Estimates for ideal, clean interfaces

Calculations on LuRh2 (111) covered by Ti (0001) with estimated r²SCAN+rVV10 yield an interfacial work of separation of 5.8 J/m2.